Learned estimates of DFT results for materials that may not exist (not first-principles results)

* Cr (110) bonded to V2O5 (001): ML-r2SCAN+rVV10 (remark: this method failed a lab check) work of adhesion (limited to the metal's work of cohesion) 2.43 J/m2
* Li (110) bonded to AlN (10−10): ML-r2SCAN+rVV10 (remark: this method failed a lab check) work of adhesion (limited to the metal's work of cohesion) 1.10 J/m2
* CuPd (110) bonded to CeO2 (110): ML-r2SCAN+rVV10 (remark: this method failed a lab check) work of adhesion (limited to the metal's work of cohesion) 1.37 J/m2
* Ag (001) bonded to K-terminated KMgF3 (001): ML-r2SCAN+rVV10 (remark: this method failed a lab check) work of adhesion (limited to the metal's work of cohesion) 0.322 J/m2
* Ru (0001) bonded to MoSi2 (110): ML-r2SCAN+rVV10 (remark: this method failed a lab check) work of adhesion (limited to the metal's work of cohesion) 5.2 J/m2
* Tl (0001) bonded to NbC (001): ML-r2SCAN+rVV10 (remark: this method failed a lab check) work of adhesion (limited to the metal's work of cohesion) 0.95 J/m2
* Ir (001) bonded to S-terminated Ti2SC (0001): ML-r2SCAN+rVV10 (remark: this method failed a lab check) work of adhesion (limited to the metal's work of cohesion) 2.78 J/m2
* Zn (0001) bonded to WO2 (111): ML-r2SCAN+rVV10 (remark: this method failed a lab check) work of adhesion (limited to the metal's work of cohesion) 0.98 J/m2